Properties predicted by machine learning for known or invented materials.

Calculations on TmRh2Ge2 (space group I4/mmm) with ML-r²SCAN yield a shear modulus of 69 GPa.
With ML-r²SCAN+rVV10 with HSE06 band edges, we obtain for a vacancy on the tellurium sublattice in Zn2InGaAg2Te6 (space group P-1) (remark: further charges may be stable) a transition level above valence band (0/-1) of 0.99 eV.
With an ML model of a dielectric-dependent hybrid+SOC, we obtain for the Sr0.5Ca0.5Hf0.75Sn0.25O3/SrSnO3 interface, (001) orientation, at the in-plane lattice constant of CaHfO3 (remark: this method failed a lab check) an electron barrier from the first layer into the second of -2.46 eV.
With ML-r²SCAN, we obtain for LaYAl3 (space group Pc) a plasma frequency of 2.11 eV.
Calculations on Hf2NiMnAg2Al2 (space group P-4m2) with ML-r²SCAN yield a shear modulus of 47.1 GPa.
Calculations on Ti16OsC8As7 (space group P-6m2) with ML-r²SCAN yield a bulk modulus of 187 GPa.
Calculations on CrNb2Se6 (space group C2/m) with ML-r²SCAN yield a formation energy of -0.88 eV per atom.
With ML-r²SCAN+rVV10, we obtain for 2L-NbOsS4 (remark: this method failed a lab check) a work of separation of 0.370 J/m².
With ML-r²SCAN with HSE06 band edges, we obtain for a niobium substitutional on thorium in ekanite (Ca2ThSi8O20) (remark: further charges may be stable) a transition level above valence band (0/-1) of 6.16 eV.
With ML-r²SCAN with hybrid band edges, we obtain for a Mg0.7Hf0.3O1.3/Si gate stack (remark: a learned potential made the glass; this method failed a lab check) an electron barrier of 1.55 eV.
Calculations on antisite gallium on the arsenic sublattice in GaAl2As3 (space group Cmc2_1) (in the growth regime where the defect forms most readily) with ML-r²SCAN+rVV10 with HSE06 band edges (remark: further charges may be stable) yield a formation energy with Fermi level in mid gap of 1.96 eV.
Calculations on the NbIr3/In2AsP(001) metal-semiconductor junction with ML-r²SCAN yield an interface energy of 1.08 J/m².